# Values estimated by a neural network

With ML-PBEsol+U, we obtain for CoF6Ge (space group R-3) an ε(0) of 5.36.